Machine-learning estimates, not calculations

{"compound": "Fm-3m Li2S(110) on Pnnm InS(100)", "method": "ML-r²SCAN+rVV10", "work of separation per unit area [J/m^2]": 0.8}